Estimated by a model fitted to DFT

P4/mmm CoPt(100) on Fm-3m Li2S(110) was studied in surrogate r2SCAN+rVV10 (remark: this method failed a lab check: work of separation), where its work of separation W_sep equals 1.53 J/m^2.
Within surrogate r2SCAN+rVV10, I4/m Ta4N5(001) on I4/mmm CaO2(001) (remark: this method failed a lab check: work of separation) is found to have a work of separation W_sep of 4.36 J/m^2.
Fm-3m PtIn2(110) on F-43m CdTe(110) was studied in surrogate r2SCAN+rVV10 (remark: this method failed a lab check: work of separation), where its work of separation W_sep equals 0.99 J/m^2.
β′-NbRu(111)/tetragonal ZrH2(101) was studied in surrogate r2SCAN+rVV10, where its work of separation W_sep equals 3.17 J/m^2.
Within surrogate r2SCAN+rVV10, orthorhombic Nb5B6(010)/hexagonal AlN(10-10) (remark: this method failed a lab check: work of separation) is found to have a work of separation W_sep of 2.92 J/m^2.
Within surrogate r2SCAN+rVV10, hexagonal Ti3Se4(11-20)/hexagonal Nb3Se4(11-20) is found to have a work of separation W_sep of 1.7 J/m^2.
hexagonal LiPd(0001)/rhombohedral Bi2GeTe4(0001) was studied in surrogate r2SCAN+rVV10 (remark: this method failed a lab check: work of separation), where its work of separation W_sep equals 1.42 J/m^2.
cubic LuRh2(111)/trigonal NiTe2(0001) was studied in surrogate r2SCAN+rVV10, where its work of separation W_sep equals 2.29 J/m^2.
hexagonal Ru(10-10)/cubic HoTl(110) was studied in surrogate r2SCAN+rVV10, where its work of separation W_sep equals 3.72 J/m^2.
Within surrogate r2SCAN+rVV10, P6/mmm LaZn5(0001) on I4/mcm Pt3Ge(101) is found to have a work of separation W_sep of 3.6 J/m^2.
Within surrogate r2SCAN+rVV10, P4/mmm FePt(001) on C2221 Y3TaO7(010) (remark: this method failed a lab check: work of separation) is found to have a work of separation W_sep of 1 J/m^2.
Within surrogate r2SCAN+rVV10, hexagonal Cr2AlC(10-10)/cubic SrS(100) (remark: this method failed a lab check: work of separation) is found to have a work of separation W_sep of 0.53 J/m^2.
Within surrogate r2SCAN+rVV10, Fm-3m NbN(100) on R-3m LiCoO2(10-14) (remark: this method failed a lab check: work of separation) is found to have a work of separation W_sep of 1.94 J/m^2.
Within surrogate r2SCAN+rVV10, P4/mmm PdHg(110) on P42/mnm MgTa2O6(101) (remark: this method failed a lab check: work of separation) is found to have a work of separation W_sep of 0.58 J/m^2.
Within surrogate r2SCAN+rVV10, CsCl-type NdCd(110)/palmierite-type Sr3V2O8(0001) (remark: this method failed a lab check: work of separation) is found to have a work of separation W_sep of 1.03 J/m^2.
half-Heusler LiAlGe(110)/hexagonal K3Bi(10-10) was studied in surrogate r2SCAN+rVV10, where its work of separation W_sep equals 0.42 J/m^2.